| formula | functional | remark | mean bond length [Å] |
|---|---|---|---|
| amorphous Ge51Si36Cu7Hf6 oxide | ML-r²SCAN+rVV10 | a learned potential made the glass | 1.746 |